These calculated values have been blurred a little, so none is exact

1. wurtzite gallium(III) nitride (P6_3mc), Al dopant on a Ga site complexed with a Be interstitial: approximate HSE06 binding energy E_b for (Al_Ga-Be_i) (q = +2) from Al_Ga (q = 0) + Be_i (q = +2) (positive if bound) 0.24 eV
2. zircon-type ZrSiO4, P dopant on a Si site complexed with a H interstitial: approximate HSE06 binding energy E_b for E_F = E_v + E_g/2 (positive if bound) -0.18 eV
3. bixbyite indium sesquioxide (Ia-3), Mo dopant on an In site complexed with a Si dopant on an In site: approximate HSE06 binding energy E_b for (Mo_In-Si_In) (q = +2) from Mo_In (q = +1) + Si_In (q = +1) (positive if bound) -0.04 eV
4. cubic yttrium(III) oxide (Ia-3), O vacancy complexed with an Y vacancy: approximate HSE06 binding energy E_b for neutral pair from neutral constituents (positive if bound) 5.78 eV
5. BN (F-43m), Be on B's site next to a vacancy of N: approximate HSE06 (remark: v_N can rearrange into a lower defect) binding energy E_b for (Be_B-V_N) (q = +2) from Be_B (q = -1) + V_N (q = +3) (positive if bound) 2.63 eV
6. zinc-blende GaSb (F-43m), Te on Sb's site next to Te on Sb's site: approximate HSE06 binding energy E_b for neutral pair from neutral constituents (positive if bound) 0.16 eV
7. CaF2 (calcium difluoride) (Fm-3m), La dopant on a Ca site complexed with a H interstitial: approximate HSE06 (remark: La_Ca–H_i(+2) is lower with its parts further apart) binding energy E_b for (La_Ca-H_i) (q = +2) from La_Ca (q = +1) + H_i (q = +1) (positive if bound) -1.07 eV
8. β-trisilicon tetranitride, Al dopant on a Si site complexed with a H interstitial: approximate HSE06 binding energy E_b for neutral pair from neutral constituents (positive if bound) 4.09 eV
9. 3C-gallium(III) phosphide, Cd dopant on a Ga site complexed with a Cd dopant on a Ga site: approximate HSE06 binding energy E_b for (Cd_Ga-Cd_Ga) (q = -2) from Cd_Ga (q = -1) + Cd_Ga (q = -1) (positive if bound) -0.53 eV
10. monoclinic zirconium oxide (P2_1/c), Cl dopant on an O site complexed with an O vacancy: approximate HSE06 binding energy E_b for (Cl_O-V_O) (q = -1) from Cl_O (q = 0) + V_O (q = -1) (positive if bound) 0.33 eV
11. c-elemental silicon, substitutional C impurity complexed with a Ni interstitial: approximate HSE06 binding energy E_b for E_F = E_v + E_g/2 (positive if bound) 0.07 eV
12. alpha-aluminium oxide (R-3c), La dopant on an Al site complexed with a La dopant on an Al site: approximate HSE06 binding energy E_b for (La_Al-La_Al) (q = 0) from La_Al (q = 0) + La_Al (q = 0) (positive if bound) 0.25 eV
13. wurtzite aluminium nitride, Li dopant on an Al site complexed with a Mg dopant on an Al site: approximate HSE06 binding energy E_b for (Li_Al-Mg_Al) (q = +1) from Li_Al (q = +1) + Mg_Al (q = 0) (positive if bound) 0.33 eV
14. α-quartz silicon dioxide, Hf dopant on a Si site complexed with a N dopant on an O site: approximate HSE06 (remark: Hf_Si–N_O(+3) may not be converged) binding energy E_b for (Hf_Si-N_O) (q = +3) from Hf_Si (q = 0) + N_O (q = +1) + 2 h⁺ (positive if bound) 0.88 eV
15. beta-gallia, C dopant on an O site complexed with a Ga interstitial: approximate HSE06 (remark: C_O–Ga_i(+7) may not be converged) binding energy E_b for (C_O-Ga_i) (q = +7) from C_O (q = +4) + Ga_i (q = +3) (positive if bound) -2.41 eV
16. monoclinic HfO2 (P21/c), S on O's site next to Zr on Hf's site: approximate HSE06 (remark: S_O–Zr_Hf(+6) has rearranged away from the named sites; S_O–Zr_Hf(+6) may not be converged; the host may rearrange around S_O(+6); S_O(+6) may not be converged) binding energy E_b for (S_O-Zr_Hf) (q = +6) from S_O (q = +6) + Zr_Hf (q = 0) (positive if bound) -0.16 eV
17. 4H-carborundum, Ga dopant on a Si site complexed with a Ga dopant on a Si site: approximate HSE06 binding energy E_b for neutral pair from neutral constituents (positive if bound) 0.03 eV
18. rhombohedral lanthanum aluminum oxide (R-3c), Si dopant on an Al site complexed with a Si dopant on an Al site: approximate HSE06 binding energy E_b for n-type limit, E_F = E_c (positive if bound) -0.05 eV
19. HfZrO4 (Pc), Ti on Hf's site next to interstitial H, an ordered alloy: approximate HSE06 binding energy E_b for (Ti_Hf-H_i) (q = -2) from Ti_Hf (q = -1) + H_i (q = -1) (positive if bound) 0.11 eV
20. α-quartz germanium oxide (P3_121), Hf dopant on a Ge site complexed with a N dopant on an O site: approximate HSE06 (remark: the host may rearrange around Hf_Ge–N_O(+2); the host may rearrange around N_O(+2)) binding energy E_b for (Hf_Ge-N_O) (q = +2) from Hf_Ge (q = 0) + N_O (q = +2) (positive if bound) 0.45 eV
21. zinc-blende gallium(III) arsenide, As antisite on the Ga site complexed with a Be dopant on a Ga site: approximate HSE06 binding energy E_b for (As_Ga-Be_Ga) (q = -1) from As_Ga (q = 0) + Be_Ga (q = -1) (positive if bound) -0.07 eV
22. cubic indium(III) phosphide (F-43m), Si dopant on an In site complexed with a Si dopant on an In site: approximate HSE06 binding energy E_b for neutral pair from neutral constituents (positive if bound) -0.6 eV
23. hexagonal lanthanum(III) oxide, Sr dopant on a La site complexed with a Zr dopant on a La site: approximate HSE06 binding energy E_b for n-type limit, E_F = E_c (positive if bound) -0.04 eV
24. wurtzite BeO (P63mc), vacancy of O next to a vacancy of O: approximate HSE06 (remark: v_O–v_O(-4) may not be converged) binding energy E_b for (V_O-V_O) (q = -4) from V_O (q = -2) + V_O (q = -2) (positive if bound) 0.72 eV